Machine-learning estimates, not calculations

Li(110) (Im-3m) covered by Mo3Ge(100) (Pm-3n); ML-predicted r2SCAN+rVV10; work of separation per unit area: 2.22 J m-2
Cu(111) (Fm-3m) covered by ZrSi2(010) (Cmcm); ML-predicted r2SCAN+rVV10; work of separation per unit area: 3.22 J m-2
Mo(110) (Im-3m) covered by Nb4AlC3(0001) (P6_3/mmc); ML-predicted r2SCAN+rVV10; work of separation per unit area: 5.01 J m-2
P63/mmc NiAs(10-10) on P6/mmm HfB2(10-11); ML-predicted r2SCAN+rVV10; work of separation per unit area: 2.29 J m-2